Estimated by a model fitted to DFT

formula	theory	remark	interface separation energy [J/m^2]
cubic MgAg(111)/trigonal MgCl2(0001) interface	ML-estimated r2SCAN+rVV10	this method failed a lab check: work of separation	0.21
cubic Rh(110)/tetragonal ZnAl2Se4(100) interface	ML-estimated r2SCAN+rVV10	this method failed a lab check: work of separation	1.96
cubic LaNi2(100)/orthorhombic Sr2Si(001) interface	ML-estimated r2SCAN+rVV10	this method failed a lab check: work of separation	1.78
cubic Co2FeAl(100)/trigonal Co2AlSi2(01-11) interface	ML-estimated r2SCAN+rVV10	-	4.01
hexagonal VP(10-10)/orthorhombic CaSc2O4(001) interface	ML-estimated r2SCAN+rVV10	this method failed a lab check: work of separation	1.05
hexagonal Hf5Si3(10-11)/orthorhombic Pd2B(110) interface	ML-estimated r2SCAN+rVV10	-	3.66
tetragonal TiAl(110)/cubic LaPb3(100) interface	ML-estimated r2SCAN+rVV10	-	1.78
P3121 IrGe4(10-11) on Pmmn Ag3Sn(001)	ML-estimated r2SCAN+rVV10	-	1.36
cubic PdAs2(100)/rhombohedral PtCoO2(0001) interface	ML-estimated r2SCAN+rVV10	-	4.01
tetragonal WSi2(001)/tetragonal AgInTe2(110) interface	ML-estimated r2SCAN+rVV10	this method failed a lab check: work of separation	1.19
trigonal Ag2F(01-11)/monoclinic AlNbO4(110) interface	ML-estimated r2SCAN+rVV10	this method failed a lab check: work of separation	1.25
orthorhombic Ru5Si3(110)/hexagonal NbAu2(10-10) interface	ML-estimated r2SCAN+rVV10	-	4.97
tetragonal MoO2(100)/orthorhombic CsPbBr3(010) interface	ML-estimated r2SCAN+rVV10	this method failed a lab check: work of separation	0.4
hexagonal La10Si8O3(10-10)/cubic Pd(111) interface	ML-estimated r2SCAN+rVV10	-	3.78
tetragonal ZrSiS(001)/tetragonal PtS(101) interface	ML-estimated r2SCAN+rVV10	this method failed a lab check: work of separation	0.73
orthorhombic HfGe2(010)/cubic NbO(100) interface	ML-estimated r2SCAN+rVV10	-	3.49
cubic PdGa(100)/monoclinic TaAs2(10-1) interface	ML-estimated r2SCAN+rVV10	-	1.46
cubic TiW(100) [bcc (100)]/W(110) [Im-3m] interface	ML-estimated r2SCAN+rVV10	-	4.97
cubic Ir3Ge7(100)/hexagonal BaAgP(10-10) interface	ML-estimated r2SCAN+rVV10	this method failed a lab check: work of separation	1.45
Pm-3m YbPd(111) on Fm-3m Co2FeAl(100)	ML-estimated r2SCAN+rVV10	-	2.93
orthorhombic Ag2O3(010)/rhombohedral Ga2O3(01-12) interface	ML-estimated r2SCAN+rVV10	-	1.77
rhombohedral KDyS2(0001)/rhombohedral Ba2PCl(0001) interface	ML-estimated r2SCAN+rVV10	-	0.14
Fd-3m TiW(110) [bcc (110)] on R-3m Bi(01-12)	ML-estimated r2SCAN+rVV10	-	2.55
trigonal TiSe2(0001)/tetragonal ZrO2(101) interface	ML-estimated r2SCAN+rVV10	this method failed a lab check: work of separation	0.49